# Machine-learning estimates for possibly hypothetical materials (not first-principles results)

[ML-DFT (r2SCAN)] Sr4Ca2Sn3S9F6(101) surface in Pm: surface formation energy = 0.49 J m⁻²